# ML estimates (not simulated directly)

* PtNiP (P2/m): ML-r²SCAN product of resistivity and electron mean free path along the least favourable axis 17.4 ×10⁻¹⁶ Ω m²
* Nb2ScC2 (C2/c): ML-r²SCAN product of resistivity and electron mean free path along the least favourable axis 27.5 ×10⁻¹⁶ Ω m²